Every entry in this file is a machine-learned estimate of what the listed functional would return, not a calculated or measured result. Some random noise has been added.

Question: For the Nb(110)-on-Ti-ended Ti5Si3(0001) (Mn5Si3 structure) interface carrying S at 2.8 atoms per nm² (remark: not checked against measurements), what is the work of separation (relaxed, with the impurity staying on whichever surface gives the lower energy) in ML-r2SCAN? Answer: 2.5 J/m2.
Density functional theory with ML-HSE06 puts the interstitial trapping energy for the Pd interstitial held at a cluster of four Ga substituted next to a vacancy in germanium (remark: all defects neutral) at 3.0 eV.
For an interstitial Ta atom and an extra Li atom between lattice sites side by side in Ge (Fd-3m) (remark: all defects neutral), the ML-HSE06 defect-pair binding energy is 0.75 eV.
Using ML-HSE06, we find that the pair binding energy for the P_O substitutional defect and a single Si atom replacing O side by side in Cu2O (remark: all defects neutral) is -0.37 eV.
Density functional theory with ML-r2SCAN+rVV10 puts the relaxed work of separation (impurity left on the energetically preferred surface) for Ru(0001)/B-ended aluminium diboride-type ZrB2(0001) with an amount of S equivalent to 0.62 ML between film and substrate (remark: this method has passed no lab check, and failed one on pairs that react) at 1.0 J/m2.
ML-r2SCAN | a single Zn interstitial located at the SiGe(110)/Er2Pt boundary (remark: an idealized interface) | bulk-to-interface segregation energy | -2.53 eV
Property: segregation energy (energy change on moving the dopant from inside the semiconductor to its most stable interface site); system: O at an interstitial site at the ErSi/Ge(001) interface (remark: an idealized interface); ML-r2SCAN value: -2.5 eV.
